Surrogate-model predictions for possibly hypothetical materials (not simulated directly).

Crystal, Space group, Theory, Intraband plasma frequency [eV]
CaAu3Ga3, P21/m, ML-r²SCAN, 4.57
monoclinic La3Rh2Pt, P21/m, ML-r²SCAN, 3.03